# Neural-network predictions for real and hypothetical materials

With ML-HSE06, we obtain for La3NiAl2O9 [P-3m1] an estimated band gap of 0.0 eV.
Calculations on W(110) on NbN(001) (rock salt type) with ML-r2SCAN+rVV10 (remark: this method failed a lab check) yield a work of separation of 3.5 J/m².